Estimates for ideal, clean interfaces

compound & theory & remark & W_sep [J m⁻²] \\
\hline
fcc Cu(110) on orthorhombic PtSi(101) & ML-estimated r2SCAN+rVV10 & - & 2.87 \\
tetragonal La2Pd2O5(110) on tetragonal CdAs2(110) & ML-estimated r2SCAN+rVV10 & - & 1.06 \\
cubic K2SiF6(110) on monoclinic Bi2In4S9(001) & ML-estimated r2SCAN+rVV10 & - & 0.3 \\
P63/mmc VP(10-10) on Pnnm PtO2(010) & ML-estimated r2SCAN+rVV10 & this method failed a lab check: work of separation & 3.71 \\
I4/mmm TiGa3(112) on Pnnm PtGe2(010) & ML-estimated r2SCAN+rVV10 & - & 2.13 \\
fcc Pt(111) on tetragonal CuGaS2(103) & ML-estimated r2SCAN+rVV10 & this method failed a lab check: work of separation & 2.03 \\
AlB2-type ThNi2(10-11) on orthorhombic ZnSiN2(100) & ML-estimated r2SCAN+rVV10 & this method failed a lab check: work of separation & 3 \\
orthorhombic CrB(010) on orthorhombic BaZnF4(110) & ML-estimated r2SCAN+rVV10 & this method failed a lab check: work of separation & 1.34 \\